Task: estimate the ML-r²SCAN result for triclinic ordered AgSn0.5Ge1.5Pt3Rh2 (P1).
Answer: E_form -0.3 eV atom⁻¹